Machine-learning estimates, not calculations

anatase TiO2, Na in an interstitial position next to Fe in an interstitial position; ML-predicted hybrid DFT (HSE06); binding energy (positive if they attract) (Fe_i(+2) + Na_i(+1) → Fe_i–Na_i(+3)) -0.09 eV